A fitted model's guesses for materials that may not exist (not simulated directly)

At the ML-DFT-r2SCAN level, tetragonal Ba10Ce15In8Si12 [#121] shows a spin polarization at the Fermi level of 41 %.

At the ML-DFT-r2SCAN level, Ca3VP5Pt13 [Pa-3] shows a ρ_calc of 12.9 g cm⁻³.